Estimated by a model fitted to DFT

cubic Cs2SnCl6(110) on rhombohedral LaSb5O12(10-14) by ML-predicted r2SCAN+rVV10 -> interfacial work of separation 0.33 J/m2
cubic ScSe(100) on rhombohedral Ba3Nb2O8(01-12) by ML-predicted r2SCAN+rVV10 (remark: this method failed a lab check: work of separation) -> interfacial work of separation 1.03 J/m2
P-62m SrP(10-10) on F-43m LiAlGe(110) by ML-predicted r2SCAN+rVV10 -> interfacial work of separation 1.16 J/m2
Cmcm Zr3AlN(021) on Pna21 ZnCl2(010) by ML-predicted r2SCAN+rVV10 (remark: this method failed a lab check: work of separation) -> interfacial work of separation 1.97 J/m2
Pm-3m PrCd(100) on I4/mcm Ta5Ge3(110) by ML-predicted r2SCAN+rVV10 -> interfacial work of separation 2.95 J/m2
NaCl-type ThP(100) on tetragonal Y2BiO2(001) by ML-predicted r2SCAN+rVV10 -> interfacial work of separation 1.45 J/m2
orthorhombic IrGe(011) on rhombohedral Sb2Te2Se(0001) by ML-predicted r2SCAN+rVV10 (remark: this method failed a lab check: work of separation) -> interfacial work of separation 0.63 J/m2
hexagonal NbB2(11-20) on cubic NaCl(100) by ML-predicted r2SCAN+rVV10 (remark: this method failed a lab check: work of separation) -> interfacial work of separation 0.44 J/m2
P63/mmc Nb2GaC(0001) on Fddd BaAu2P4(001) by ML-predicted r2SCAN+rVV10 (remark: this method failed a lab check: work of separation) -> interfacial work of separation 3.81 J/m2
M-fergusonite PrNbO4(22-1) on orthorhombic Ag3AsS4(010) by ML-predicted r2SCAN+rVV10 -> interfacial work of separation 0.75 J/m2
rhombohedral LiPb(10-11) on tetragonal Mo5Si3(100) by ML-predicted r2SCAN+rVV10 -> interfacial work of separation 2.39 J/m2
pyrite-type PdAs2(100) on hexagonal GaS(0001) by ML-predicted r2SCAN+rVV10 (remark: this method failed a lab check: work of separation) -> interfacial work of separation 0.27 J/m2